Formula	Symmetry	Method	Maximum thickness-mode electromechanical coupling coefficient k_t² [%]
Ba₆Nb₂O₁₁	P1, no. 1	ML-r2SCAN	0.10
SnGe₃Te₄	Pm, no. 6	ML-r2SCAN+rVV10 and r2SCAN	9.08